Within an ML model of the study of a defect (r2SCAN, against HSE06's band edges), Sb_Ge in BePbGeO4 (Cm) (remark: further charges may be stable) is found to have a ΔHf of the defect at EF = E_VBM + Eg/2 in its most favorable growth limit of 1.03 eV. Within ML-r²SCAN, the (114) facet of Ag3Mg5 (I4/mcm) is found to have a workfunction of 3.86 eV.